Estimates, from a fitted model

Thanks — so MnGaPd2 has an ML-estimated elastic constant C44 of 73 GPa, right?
Thanks — so MnAg has an ML-estimated elastic constant C44 of 72 GPa, right?